Machine-learning estimates, not calculations

ML-HSE06 gives F on O's site next to interstitial Na in monoclinic HfO2 in P21/c (remark: shallow levels aren't counted) a (2+/0) level relative to the valence band maximum of 5.08 eV. ML-estimated HSE06 predicts that the (Li$_{\mathrm{i}}$ + V$_{\mathrm{Ga}}$) complex in monoclinic gallium(III) oxide has a pairing energy (energy released on pairing) for V$_{\mathrm{Ga}}^{0}$ + Li$_{\mathrm{i}}^{+}$ -> (V$_{\mathrm{Ga}}$–Li$_{\mathrm{i}}$)$^{+}$ of 1.5 eV. ML-predicted HSE06 gives Ti on W's site next to Zn on W's site in 2H-WSe2 in P63/mmc a pairing energy (energy released on pairing) for neutral defects of 0.49 eV. estimated HSE06 gives the (In$_{\mathrm{Sn}}$ + As$_{\mathrm{O}}$) complex in α-tin monoxide a pairing energy (energy released on pairing) for neutral defects of 0.48 eV. ML-predicted HSE06 gives the (Fe$_{\mathrm{Al}}$ + Ca$_{\mathrm{Al}}$) complex in alpha-aluminum oxide in R-3c (remark: shallow levels aren't counted) a (2−/3−) level relative to the valence band maximum of 7.89 eV. estimated HSE06 predicts that the (S$_{\mathrm{N}}$ + F$_{\mathrm{N}}$) complex in α-gallium nitride (remark: shallow levels aren't counted) has a (3+/+) level relative to the valence band maximum of 1.94 eV. surrogate HSE06 predicts that a substitutional Cu impurity at the B site paired with a substitutional Na impurity at the B site in hexagonal boron nitride has a pairing energy (energy released on pairing) for Cu$_{\mathrm{B}}^{-}$ + Na$_{\mathrm{B}}^{2-}$ -> (Cu$_{\mathrm{B}}$–Na$_{\mathrm{B}}$)$^{3-}$ of -0.48 eV. ML-predicted HSE06 gives the (Be$_{\mathrm{i}}$ + Sc$_{\mathrm{Zr}}$) complex in m-zirconium dioxide (remark: shallow levels aren't counted) a (+/−) level relative to the valence band maximum of 4.55 eV. ML-HSE06 gives the (Na$_{\mathrm{Al}}$ + N$_{\mathrm{As}}$) complex in zinc-blende aluminum arsenide a pairing energy (energy released on pairing) for N$_{\mathrm{As}}^{0}$ + Na$_{\mathrm{Al}}^{2-}$ -> (N$_{\mathrm{As}}$–Na$_{\mathrm{Al}}$)$^{2-}$ of 0.9 eV. ML-predicted r2SCAN gives interstitial chromium diffusion in β-silicon nitride in P6$_3$/m (q = 0) a migration barrier of 0.46 eV. ML-predicted HSE06 predicts that the (H$_{\mathrm{i}}$ + Sc$_{\mathrm{Si}}$) complex in diamond cubic silicon in Fd-3m has a pairing energy (energy released on pairing) for Sc$_{\mathrm{Si}}^{-}$ + H$_{\mathrm{i}}^{+}$ -> (Sc$_{\mathrm{Si}}$–H$_{\mathrm{i}}$)$^{0}$ of 1.26 eV. estimated HSE06 gives the (Li$_{\mathrm{Ga}}$ + Ga$_{\mathrm{As}}$) complex in zinc-blende gallium arsenide in F-43m (remark: shallow levels aren't counted) a (0/−) level's depth below the conduction band minimum of 0.81 eV. estimated HSE06 predicts that P migration by the interstitial mechanism in SiC in P63mc (4H, charge +1) has a migration barrier of 1.55 eV. ML-predicted HSE06 predicts that the (H$_{\mathrm{i}}$ + B$_{\mathrm{Mo}}$) complex in 2H-molybdenum disulphide in P6$_3$/mmc (remark: shallow levels aren't counted) has a (−/2−) level relative to the valence band maximum of 0.79 eV. estimated HSE06 gives the (Ge$_{\mathrm{Cd}}$ + Cl$_{\mathrm{Te}}$) complex in zinc-blende cadmium telluride a pairing energy (energy released on pairing) for Fermi level at the conduction band minimum of 0.67 eV. ML-predicted HSE06 predicts that the (Se$_{\mathrm{Ge}}$ + Cl$_{\mathrm{Ge}}$) complex in diamond-cubic germanium (remark: shallow levels aren't counted) has a (+/0) level relative to the valence band maximum of 0.74 eV.